{"formula": "BL CrSeS4", "xc": "ML-r2SCAN+rVV10", "remark": "this method failed a lab check", "work of adhesion (Wad) [J/m^2]": 0.31}
{"formula": "BL AlS2", "xc": "ML-r2SCAN+rVV10", "remark": "this method failed a lab check", "work of adhesion (Wad) [J/m^2]": 0.28}
{"formula": "bilayer NbTcI5", "xc": "ML-r2SCAN+rVV10", "remark": "this method failed a lab check", "work of adhesion (Wad) [J/m^2]": 0.23}
{"formula": "BL Li2MoSe4", "xc": "ML-r2SCAN+rVV10", "remark": "this method failed a lab check", "work of adhesion (Wad) [J/m^2]": 0.23}
{"formula": "BL TiTeSe4", "xc": "ML-r2SCAN+rVV10", "remark": "this method failed a lab check", "work of adhesion (Wad) [J/m^2]": 0.29}
{"formula": "BL CaMoTeO6", "xc": "ML-r2SCAN+rVV10", "remark": "this method failed a lab check", "work of adhesion (Wad) [J/m^2]": 0.48}
{"formula": "BL ZrTeS4", "xc": "ML-r2SCAN+rVV10", "remark": "this method failed a lab check", "work of adhesion (Wad) [J/m^2]": 0.25}
{"formula": "BL BiVSe4", "xc": "ML-r2SCAN+rVV10", "remark": "this method failed a lab check", "work of adhesion (Wad) [J/m^2]": 0.32}